Estimated by a model fitted to DFT

ML-estimated HSE06 gives niobium at the gallium position neighboring a hydrogen interstitial in beta-Ga2O3 (space group C2/m) a pair binding energy (energy cost of separating the pair) for Nb_Ga⁺² + H_i⁺¹ ⇌ (Nb_Ga–H_i)⁺³ of -0.64 eV.

ML-estimated HSE06 predicts that H_i migration in Mo1 S2 (space group P6_3/mmc) (bulk 2H, q=+1) has a migration barrier of 0.63 eV.